A fitted model's guesses (not first-principles results).

When As3Ca2GaW4 in P-4m2 is calculated with ML-r2SCAN, the imaginary part of the relative permittivity at 633 nm is 16.8.
We ran ML-r2SCAN+rVV10 on CoAl15Sn16Sb16S16 in P1 and found that its μ_0M_s is 0.004 T.
We ran ML-r2SCAN on PdZnZr in Cmcm and found that its magnetic moment is 0.000 μB per atom.
When KO2PdRb in Imm2 is calculated with ML-r2SCAN+rVV10 shifted to the HSE06 gap, the refractive index n (λ = 589 nm) is 2.05.
We ran ML-r2SCAN+rVV10 on amorphous arsenic-tellurium-selenium-sulfur (36 at.% As, 12 at.% Te, 46 at.% Se and 6 at.% S) (remark: a learned potential made the glass) and found that its mean coordination number is 2.4.
We ran ML-GW (G0W0 from r2SCAN) on Sr2MgAs2 in Cmc21 and found that its predicted Eg^dir (with SOC) is 2.27 eV.
We ran ML-r2SCAN shifted to the HSE06 gap on Na3Sc3Se8Ti in R-3m and found that its no(589 nm) is 3.36.
We ran ML-r2SCAN+rVV10 on AlTaO3(OH)2 in P4/mnc and found that its average volume per atom is 9.96 A^3/atom.
When GaMgPtTi in F-43m is calculated with ML-r2SCAN, the heat of formation with spin-orbit effects included is -0.62 eV/atom.
When Ca2Cu3In4Pd in P-4m2 is calculated with ML-r2SCAN, the imaginary part of the interband dielectric function at 2 eV is 8.9.
When MgNi2Zn9 in P4/mmm is calculated with ML-r2SCAN, the imaginary part of the interband dielectric function at 0.5 eV is 76.
When Ga2Ge3In in Imm2 is calculated with ML-r2SCAN, the cohesive energy of the solid is 3.27 eV/atom.